Learned estimates of DFT results for known or invented materials:

[ML-r2SCAN+rVV10] Sn12CdAl3K2Cs4(001) slab (C2/m): ionization potential = 2.92 eV